| Compound | Symmetry | Method | Remark | Result |
|---|---|---|---|---|
| InAl7N8 | Cm | ML-DD-r2SCANH with spin-orbit coupling | - | estimated band gap 5.42 eV |
| H25C24N5O9(001) slab | P2_1, monoclinic | ML-r2SCAN+rVV10 | - | ionization energy 5.59 eV |
| SrZr0.25Ge0.75O3/Sr0.5Ca0.5ZrO3 heterojunction on K0.5Na0.5Ta0.25Nb0.75O3(001) | - | an ML model of a dielectric-dependent hybrid with spin–orbit coupling | this method failed a lab check | hole barrier from the first layer into the second 0.44 eV |
| Sn2GePdSe2S | P-1, triclinic | ML-r2SCAN and r2SCAN+rVV10 | - | static dielectric constant 33.3 |
| ZrTi5Ge2N10 | Fm-3m | ML-DFT-PBEsol | - | shear modulus 147 GPa |
| Cs5NiAs2(110) slab | Cmcm, orthorhombic | ML-DFT (r2SCAN) | - | work function 1.58 eV |
| AuWRh2 | P4/mmm, tetragonal | ML-DFT (r2SCAN) | - | plasma frequency 6.26 eV |
| AgBiF4 | I4_1md, tetragonal | ML-hybrid DFT (HSE06) | - | estimated band gap 4.60 eV |
| Fm-3m Pd(111)/Immm LiC(011) contact, coincidence cell 4 | - | ML-r2SCAN+rVV10 with HSE06 band edges | this method failed a lab check | electron barrier 1.21 eV |
| K2DyCl5 | Pnma, orthorhombic | ML-r2SCAN+rVV10 | - | formation energy -2.57 eV per atom |
| NaIn2 | P6/mmm | ML-DFT (r2SCAN) | - | plasma frequency 7.00 eV |
| amorphous Ge45Te32Se23 | - | ML-r2SCAN with HSE06's shift | a learned potential made the glass; this method failed a lab check | estimated Tauc gap 0.55 eV |